Learned estimates of DFT results.

ML-r2SCAN meta-GGA gives HfNbSi (I4/mmm, No. 139) a density of states at the Fermi level of 0.439 per eV per atom. ML-r²SCAN with HSE06 band edges predicts that the interface between Mo2N and 3C-SiC (100) (remark: this method failed a lab check) has a hole barrier height of 1.64 eV. ML-r2SCAN meta-GGA gives EuBr3O9 (P21/c, No. 14) an estimated smallest direct band-gap energy Eg,dir of 0.37 eV. ML-r2SCAN meta-GGA predicts that InCuTePd4 (P-62m, No. 189) has a reflectance at a wavelength of 633 nm of 58.0 %. ML-r2SCAN meta-GGA predicts that NaLa7Ir16O48 (Cm, No. 8) has an E_coh of 5.46 eV/atom. ML-r2SCAN meta-GGA predicts that LaP7 (P21/c, No. 14) has a dimensionless Fröhlich coupling strength for electrons of 0.48. ML-r²SCAN+U predicts that Ba2CoHfO6 (P4/mmm) has an imaginary part of the interband dielectric function at 5 eV of 1.43. ML-r²SCAN shifted to the HSE06 gap gives Ag2SnTeS2O10 (P21/c, No. 14) a real refractive index (589 nm) of 1.89.